Estimates for ideal, clean interfaces

According to ML-predicted r²SCAN+rVV10, I4/mcm Ta2Ni(110) on P63/mmc Co(0001) has an ideal work of separation of 5.13 J/m2.
According to ML-predicted r²SCAN+rVV10, FePt(001) (P4/mmm) grown on IrSi(011) (Pnma) has an ideal work of separation of 3.7 J/m2.
According to ML-predicted r²SCAN+rVV10, Fm-3m Ag(100) on Pmmn Cu3Al(001) has an ideal work of separation of 2.2 J/m2.
At the ML-predicted r²SCAN+rVV10 level, BaNb$_7$O$_9$(001) (P4/mmm) grown on MgAu(100) (Pm-3m) shows an ideal work of separation of 1.35 J/m2.
According to ML-predicted r²SCAN+rVV10, CuSe$_2$(101) (Pnnm) grown on Co$_2$MnAl(100) (Fm-3m) has an ideal work of separation of 2.95 J/m2.
According to ML-predicted r²SCAN+rVV10, LiTl(110) (Pm-3m) grown on DyH$_2$(110) (Fm-3m) has an ideal work of separation of 1.02 J/m2.
At the ML-predicted r²SCAN+rVV10 level, Fm-3m ZrO2(111) on I41/amd NbBO4(100) shows an ideal work of separation of 1.39 J/m2.
According to ML-predicted r²SCAN+rVV10, K(110) on Nb2C(0001) (anti-CdI2 structure) (remark: this method has passed no lab check, and failed one on pairs that react) has an ideal work of separation of 0.97 J/m2.
At the ML-predicted r²SCAN+rVV10 level, Hf(0001) (P6$_3$/mmc) grown on Nb$_3$B$_4$(001) (Immm) shows an ideal work of separation of 4.32 J/m2.
According to ML-predicted r²SCAN+rVV10, Tm(0001) (P6$_3$/mmc) grown on SrSn(010) (Cmcm) has an ideal work of separation of 1.3 J/m2.
At the ML-predicted r²SCAN+rVV10 level, P21/m HfS3(001) on I4/mmm Ba2HfS4(001) shows an ideal work of separation of 0.34 J/m2.
At the ML-predicted r²SCAN+rVV10 level, MoO$_2$(100) (P4$_2$/mnm) grown on TmMg(110) (Pm-3m) shows an ideal work of separation of 3.63 J/m2.